Machine-learning estimates, not calculations

When the Al_Zr-Si_Zr pair in baddeleyite (ZrO2) is calculated with ML-predicted HSE06, the binding energy (Fermi level at the host's own trapped hole's level) is 0.7 eV.

We ran ML-estimated r2SCAN on the 0 state of substitutional Ti on the Si sublattice diffusing with a Si vacancy in SiC (space group P63mc) (4H) and found that its migration barrier is 5.32 eV.